{"formula": "Pt5Sc2Si2Ta", "sg": "P4/mbm, No. 127", "xc": "ML-DFT (r2SCAN)", "reflectance at a wavelength of 550 nm [%]": 47}
{"formula": "Sc2MgPt3", "sg": "P4/mmm", "xc": "ML-DFT (r2SCAN)", "reflectance at a wavelength of 550 nm [%]": 59}
{"formula": "Ba27LaMg4PdZn", "sg": "Cmmm, No. 65", "xc": "ML-DFT (r2SCAN)", "reflectance at a wavelength of 550 nm [%]": 57}
{"formula": "In2MgSn", "sg": "P4mm, No. 99", "xc": "ML-DFT (r2SCAN)", "reflectance at a wavelength of 550 nm [%]": 89}
{"formula": "FeLa3Pt3", "sg": "Cmcm, No. 63", "xc": "ML-DFT (r2SCAN)", "reflectance at a wavelength of 550 nm [%]": 52}
{"formula": "Ir2TiGe", "sg": "Fm-3m", "xc": "ML-DFT (r2SCAN)", "reflectance at a wavelength of 550 nm [%]": 48}
{"formula": "Pr8Al2Tl3BS", "sg": "P-42m", "xc": "ML-DFT (r2SCAN)", "reflectance at a wavelength of 550 nm [%]": 51}
{"formula": "Au5InSc4", "sg": "P4/mmm, No. 123", "xc": "ML-DFT (r2SCAN)", "reflectance at a wavelength of 550 nm [%]": 49}